Estimated by a model fitted to DFT

{"formula": "Ir2P(111) with a Mo3Si(100) overlayer", "xc": "ML-r2SCAN+rVV10", "work of separation [J m⁻²]": 4.64}
{"formula": "Fm-3m PtIn2(111) on P4/nmm BiOI(001)", "xc": "ML-r2SCAN+rVV10", "remark": "this method failed a lab check: work of separation", "work of separation [J m⁻²]": 0.37}
{"formula": "Pt5Se4(001) with an Y2C3(110) overlayer", "xc": "ML-r2SCAN+rVV10", "work of separation [J m⁻²]": 2.33}
{"formula": "Nb4AlC3(0001) with a MgPd(100) overlayer", "xc": "ML-r2SCAN+rVV10", "work of separation [J m⁻²]": 3.82}
{"formula": "I-4 Zr3Te(101) on Cmcm LaRh(010)", "xc": "ML-r2SCAN+rVV10", "work of separation [J m⁻²]": 1.84}
{"formula": "SnO2(101) with a TaN(10-10) [P-6m2] overlayer", "xc": "ML-r2SCAN+rVV10", "remark": "this method failed a lab check: work of separation", "work of separation [J m⁻²]": 1.55}
{"formula": "Hf3Te2(001) with a Ta5Si3(110) overlayer", "xc": "ML-r2SCAN+rVV10", "work of separation [J m⁻²]": 1.5}
{"formula": "Ag(111) on top of La-terminated La2SiO5(010)", "xc": "ML-r2SCAN+rVV10", "remark": "this method failed a lab check: a work of adhesion's change between two substrates", "work of separation [J m⁻²]": 0.88}
{"formula": "Al3Sc(111) on top of InTaO4(010)", "xc": "ML-r2SCAN+rVV10", "remark": "this method failed a lab check: a work of adhesion's change between two substrates", "work of separation [J m⁻²]": 2.02}
{"formula": "SrF2(111) with a CaSe(100) overlayer", "xc": "ML-r2SCAN+rVV10", "work of separation [J m⁻²]": 0.45}
{"formula": "Nb3Se4(10-10) with a ZrPtGe(001) overlayer", "xc": "ML-r2SCAN+rVV10", "work of separation [J m⁻²]": 1.65}
{"formula": "Pt2Si(101) with a Na(111) overlayer", "xc": "ML-r2SCAN+rVV10", "work of separation [J m⁻²]": 1.74}
{"formula": "FeAl6(001) with a ScGe(010) overlayer", "xc": "ML-r2SCAN+rVV10", "work of separation [J m⁻²]": 1.86}
{"formula": "CaTi2O4(021) with a Pd(110) overlayer", "xc": "ML-r2SCAN+rVV10", "work of separation [J m⁻²]": 3.75}
{"formula": "AgAlSe2(101) with a Pd(110) overlayer", "xc": "ML-r2SCAN+rVV10", "remark": "this method failed a lab check: work of separation", "work of separation [J m⁻²]": 2.16}
{"formula": "P4/mmm TiAl(110) on P-3m1 SrZn2P2(10-11)", "xc": "ML-r2SCAN+rVV10", "remark": "this method failed a lab check: work of separation", "work of separation [J m⁻²]": 1.39}